Calculated results with some random noise added

Within approximate HSE06, Al on Si's site next to Si on Hf's site in HfSiO4 [I41/amd] (remark: Al_Si–Si_Hf(+1) can rearrange into a lower defect; Al_Si–Si_Hf can rearrange into a lower defect; the host may rearrange around Al_Si–Si_Hf(+1)) is found to have an association energy ((Al_Si–Si_Hf)^• formed from Al_Si^× + Si_Hf^•, positive means attraction) of 1.15 eV. H_i diffusion in rhombohedral yttrium oxide fluoride [R-3m] (rhombohedral, 1+ charge state) was studied in approximate r2SCAN, where its migration barrier within the (0 0 1) plane equals 0.44 eV. Within approximate HSE06, a substitutional Fe impurity at the Ga site next to a substitutional Be impurity at the Ga site (FeGa–BeGa) in wurtzite gallium mononitride [P63mc] is found to have an association energy (neutral pair from neutral constituents, positive means attraction) of 0.45 eV. Within approximate HSE06, a H interstitial next to a substitutional La impurity at the Zr site (H_i–La_Zr) in baddeleyite (zirconium oxide) is found to have an association energy ((La_Zr–H_i)^• formed from La_Zr^× + H_i^•, positive means attraction) of -0.03 eV. Within approximate HSE06, Al on Ge's site next to Hf on Ge's site in alpha-quartz GeO2 [P3121] (remark: the host may rearrange around Al_Ge–Hf_Ge(+1)) is found to have an association energy ((Al_Ge–Hf_Ge)^• formed from Al_Ge^• + Hf_Ge^×, positive means attraction) of 0.09 eV. Within approximate HSE06, a missing Sn atom next to a substitutional F impurity at the O site (VSn–FO) in rutile tin(IV) oxide [P42/mnm] (remark: F_O–v_Sn(+2) can rearrange into a lower defect; the host may rearrange around F_O–v_Sn(+2); a lower state of F_O–v_Sn(+2) may be missing; F_O–v_Sn can rearrange into a lower defect; v_Sn(0) can rearrange into a lower defect; the host may rearrange around v_Sn(0); v_Sn can rearrange into a lower defect) is found to have an association energy ((F_O–v_Sn)^•• formed from F_O^• + v_Sn^× + h⁺, positive means attraction) of 2.25 eV. Within approximate HSE06, a substitutional C impurity at the Si site next to a substitutional C impurity at the Si site (CSi–CSi) in alpha-quartz silicon(IV) oxide [P3221] (remark: C_Si–C_Si(0) may not be converged) is found to have an association energy ((C_Si–C_Si)^× formed from C_Si^× + C_Si^×, positive means attraction) of -0.29 eV. A missing Zn atom next to a substitutional N impurity at the Te site (VZn–NTe) in cubic zinc telluride was studied in approximate HSE06 (remark: N_Te–v_Zn can rearrange into a lower defect), where its double acceptor level (−2/−1) above E_v equals 0 eV. Within approximate HSE06, a F interstitial next to a substitutional In impurity at the Hf site (F_i–In_Hf) in monoclinic hafnium dioxide (remark: In_Hf–F_i(0) can rearrange into a lower defect; the host may rearrange around In_Hf–F_i(0); In_Hf–F_i can rearrange into a lower defect; the host may rearrange around F_i(0); F_i can rearrange into a lower defect) is found to have an association energy ((In_Hf–F_i)^× formed from In_Hf^× + F_i^×, positive means attraction) of 1.86 eV. Within approximate HSE06, a missing Ga atom next to a substitutional Si impurity at the Ga site (VGa–SiGa) in zinc-blende gallium monophosphide (remark: Si_Ga–v_Ga can rearrange into a lower defect; v_Ga can rearrange into a lower defect) is found to have an association energy (neutral pair from neutral constituents, positive means attraction) of 2.69 eV. S_i diffusion in hexagonal zinc monoxide [P63mc] (wurtzite, neutral charge state) was studied in approximate r2SCAN, where its 3D migration barrier equals 0.71 eV. Diffusion of the F_O-v_O complex in trigonal lanthanum(III) oxide [P-3m1] (hexagonal, 1+ charge state) was studied in approximate r2SCAN (remark: At the highest saddle the closed shell isn't the lowest electronic state; In r2SCAN a state with 2 unpaired electrons is lower at the lowest form or the saddle, and no path was calculated in it), where its migration barrier within the (0 0 1) plane equals 1.91 eV.